Crystal & Method & Remark & CBM of the second layer relative to the first layer [eV] \\
\hline
β-(Al$_x$Ga$_{1-x}$)$_2$O$_3$ (x = 0.75)/β-(Al$_x$Ga$_{1-x}$)$_2$O$_3$ (x = 0.625) interface, strained to β-Al$_{0.5}$In$_{0.25}$Ga$_{1.25}$O$_3$ (001) & an ML model of a dielectric-dependent hybrid + spin-orbit coupling & this method failed a lab check & -0.18 \\
β-Al$_{0.25}$In$_{0.5}$Ga$_{1.25}$O$_3$/β-(Al$_x$In$_{1-x}$)$_2$O$_3$ (x = 0.75) interface, strained to β-Al$_{1.25}$In$_{0.25}$Ga$_{0.5}$O$_3$ (010) & an ML model of a dielectric-dependent hybrid + spin-orbit coupling & this method failed a lab check & 1.16 \\
NaSbO3/CaHfO3 on SrTiO3(001) & an ML model of a dielectric-dependent hybrid + spin-orbit coupling & this method failed a lab check & 3.86 \\
NaSbO$_3$/Ba$_x$Sr$_{1-x}$TiO$_3$ (x = 0.5) interface, strained to K$_{0.5}$Ag$_{0.5}$NbO$_3$ (001) & an ML model of a dielectric-dependent hybrid + spin-orbit coupling & this method failed a lab check & 1.26 \\
β-(Al$_x$Ga$_{1-x}$)$_2$O$_3$ (x = 0.25)/β-Al$_{1.25}$In$_{0.25}$Ga$_{0.5}$O$_3$ interface, strained to β-Al$_{0.25}$Ga$_{1.75}$O$_3$ (010) & an ML model of a dielectric-dependent hybrid + spin-orbit coupling & this method failed a lab check & 0.25 \\
β-(Al$_x$Ga$_{1-x}$)$_2$O$_3$ (x = 0.125)/β-Al$_{0.75}$In$_{0.5}$Ga$_{0.75}$O$_3$ interface, strained to β-Al$_{0.75}$In$_{0.25}$GaO$_3$ (001) & an ML model of a dielectric-dependent hybrid + spin-orbit coupling & this method failed a lab check & -0.13 \\
β-Al$_{1.5}$In$_{0.25}$Ga$_{0.25}$O$_3$/β-Al$_{0.5}$In$_{0.25}$Ga$_{1.25}$O$_3$ interface, strained to β-AlIn$_{0.25}$Ga$_{0.75}$O$_3$ (001) & an ML model of a dielectric-dependent hybrid + spin-orbit coupling & this method failed a lab check & -0.68 \\
K$_{0.5}$Na$_{0.5}$Ta$_{0.75}$Sb$_{0.25}$O$_3$/YGa$_x$Lu$_{1-x}$O$_3$ (x = 0.75) interface, strained to GdScO$_3$ (001) & an ML model of a dielectric-dependent hybrid + spin-orbit coupling & this method failed a lab check & 2.15 \\
β-Al$_{1.5}$In$_{0.25}$Ga$_{0.25}$O$_3$/β-Al$_{0.5}$In$_{0.25}$Ga$_{1.25}$O$_3$ interface, strained to β-Al$_{0.5}$Ga$_{1.5}$O$_3$ ($\bar{2}$01) & an ML model of a dielectric-dependent hybrid + spin-orbit coupling & this method failed a lab check & -0.74 \\
KTa$_x$Nb$_{1-x}$O$_3$ (x = 0.75)/YSc$_x$In$_{1-x}$O$_3$ (x = 0.5) interface, strained to K$_{0.5}$Na$_{0.5}$Ta$_{0.75}$Nb$_{0.25}$O$_3$ (001) & an ML model of a dielectric-dependent hybrid + spin-orbit coupling & this method failed a lab check & 3.04 \\
BaZr0.25Hf0.75O3/SrSnO3 on PrScO3(001) & an ML model of a dielectric-dependent hybrid + spin-orbit coupling & this method failed a lab check & -1.52 \\
LaInO$_3$/LaAl$_x$Sc$_{1-x}$O$_3$ (x = 0.5) interface, strained to KTaO$_3$ (001) & an ML model of a dielectric-dependent hybrid + spin-orbit coupling & this method failed a lab check & 1.15 \\